Surrogate-model predictions

At the ML-predicted DFT (r2SCAN) level, migration of the O_Si–Va_Si pair in 3C-SiC (F4̄3m) (charge state +2) shows a migration barrier of 7.41 eV.
According to ML-predicted hybrid DFT (HSE06), a Cu–vacancy defect pair (Cuᵢ–Va_Si) in diamond cubic Si (Fd3̄m) has a pairing energy for Va_Si²⁻ + Cuᵢ⁺ -> (Va_Si-Cuᵢ)⁻ (isolated defects minus complex) of 2.03 eV.
According to estimated hybrid DFT (HSE06), Be on Al's site next to Na on Al's site in α-Al2O3 (R-3c) has a pairing energy for neutral pair from neutral constituents (isolated defects minus complex) of 1.31 eV.
According to ML-hybrid DFT (HSE06), a S–C defect pair (SO–CO) in wurtzite BeO (remark: shallow levels aren't counted) has a (0/+) defect level above the top of the valence band of 3.06 eV.
At the estimated hybrid DFT (HSE06) level, a Si–Ca defect pair (SiIn–CaIn) in cubic In₂O₃ shows a pairing energy for Fermi level at the host's own trapped hole's level (isolated defects minus complex) of 0.77 eV.
According to surrogate hybrid DFT (HSE06), interstitial Ni (Niᵢ) diffusion in rhombohedral AlLaO₃ (R3̄c) (charge state 0) has a migration barrier of 1.22 eV.
At the ML-predicted hybrid DFT (HSE06) level, a La–As defect pair (LaGa–AsGa) in β-Ga₂O₃ (C2/m) shows a pairing energy for As_Ga²⁺ + La_Ga⁰ -> (As_Ga-La_Ga)²⁺ (isolated defects minus complex) of 0.25 eV.
According to estimated hybrid DFT (HSE06), a vacancy–Ca defect pair (VZr–CaZr) in m-ZrO₂ (remark: shallow levels aren't counted) has a (4-/2-) defect level above the top of the valence band of 2.21 eV.
According to ML-estimated DFT (r2SCAN), S migration by the interstitial mechanism in CdTe (F-43m) (zinc-blende, charge 0) has a migration barrier of 0.59 eV.
At the surrogate hybrid DFT (HSE06) level, interstitial Cd (Cdᵢ) diffusion in rhombohedral TaLiO₃ (R3c) (charge state 0) shows a migration barrier of 0.94 eV.
At the ML-hybrid DFT (HSE06) level, In on Si's site next to Mg on Si's site in ZrSiO4 (I41/amd) (remark: shallow levels aren't counted) shows a (2-/-) defect level above the top of the valence band of 1.98 eV.
At the estimated hybrid DFT (HSE06) level, migration of the Se_O–Va_O pair in rock-salt MgO (Fm3̄m) (charge state 0) shows a migration barrier of 4.96 eV.
According to ML-DFT (r2SCAN), vacancy-mediated vanadium diffusion on the Ge sublattice in diamond-cubic Ge (Fd3̄m) (charge state -2) has a migration barrier of 1.34 eV.
According to estimated DFT (r2SCAN), migration of the Sr_Zn–Va_Zn pair in zinc-blende ZnSe (F4̄3m) (charge state -2) has a migration barrier of 1.72 eV.
At the ML-estimated hybrid DFT (HSE06) level, Mo on Hf's site next to Ti on Hf's site in monoclinic HfO2 (P21/c) (remark: shallow levels aren't counted) shows a (-/0) defect level above the top of the valence band of 3.72 eV.
At the ML-estimated hybrid DFT (HSE06) level, a N–Ga defect pair (Nᵢ–Ga_Si) in low quartz (SiO₂) shows a pairing energy for neutral pair from neutral constituents (isolated defects minus complex) of 3.05 eV.
According to ML-estimated hybrid DFT (HSE06), a Sn–Nb defect pair (SnGa–NbGa) in wurtzite GaN has a pairing energy for Nb_Ga²⁺ + Sn_Ga⁺ -> (Nb_Ga-Sn_Ga)³⁺ (isolated defects minus complex) of -0.86 eV.
At the ML-predicted DFT (r2SCAN) level, interstitial Sn (Snᵢ) diffusion in zinc-blende ZnS (F4̄3m) (charge state +4) shows a migration barrier of 1.94 eV.
According to ML-estimated hybrid DFT (HSE06), an O–Ag defect pair (Oᵢ–Ag_Zr) in ZrHfO₄ (Pc) (alloy in an ordered configuration) (remark: shallow levels aren't counted) has a (-/0) defect level above the top of the valence band of 1.16 eV.
At the surrogate hybrid DFT (HSE06) level, a Mg–K defect pair (MgGa–KGa) in zinc-blende GaAs (F4̄3m) shows a pairing energy for K_Ga⁰ + Mg_Ga⁻ + h⁺ -> (K_Ga-Mg_Ga)⁰ (isolated defects minus complex) of 0.44 eV.
At the ML-predicted hybrid DFT (HSE06) level, a Te–Br defect pair (TeO–BrO) in anatase TiO₂ shows a pairing energy for Br_O²⁺ + Te_O⁶⁺ -> (Br_O-Te_O)⁸⁺ (isolated defects minus complex) of -0.76 eV.
At the estimated DFT (r2SCAN) level, interstitial Pd (Pdᵢ) diffusion in ordered zinc-blende GaInAs₂ (P4̄m2) (charge state +2) shows a migration barrier of 0.49 eV.
At the ML-estimated hybrid DFT (HSE06) level, an O–vacancy defect pair (Oᵢ–Va_N) in beta-Si₃N₄ shows a pairing energy for Va_N⁺ + Oᵢ⁰ -> (Va_N-Oᵢ)⁺ (isolated defects minus complex) of 2.93 eV.
At the ML-estimated DFT (r2SCAN) level, interstitial Ca (Caᵢ) diffusion in ordered crystalline ZnGaInO₄ (P2/m) (charge state +2) shows a migration barrier of 1.17 eV.